{"formula": "Sc₃Si₅/ZnO (0001) interface", "xc": "ML-r2SCAN with HSE06 band edges", "remark": "this method failed a lab check", "barrier height Φ_Bn [eV]": -0.60}
{"formula": "4H-SiC/a-Nb₀.₇Pr₀.₃O₂.₂ interface", "xc": "ML-r2SCAN with hybrid band edges", "remark": "a learned potential made the glass; this method failed a lab check; 4f levels left out", "conduction band discontinuity (Nb₀.₇Pr₀.₃O₂.₂ relative to 4H-SiC) [eV]": -0.17}
{"formula": "Ga₀.₆₂₅In₀.₃₇₅As/AlP₀.₃₁₂₅As₀.₆₈₇₅ heterojunction, strained to GaAs (001)", "xc": "ML-HSE06 with spin–orbit coupling", "remark": "this method failed a lab check", "valence band lineup (In₀.₃₇₅Ga₀.₆₂₅As measured from AlAs₀.₆₈₇₅P₀.₃₁₂₅) [eV]": 0.83}
{"formula": "a-Al₂O₃ covered by crystalline Sc₃HfN₄, interfacial oxygen 7 nm⁻²", "xc": "ML-DFT (r2SCAN)", "remark": "a learned potential made the glass", "rigid work of separation [J/m^2]": 3.40}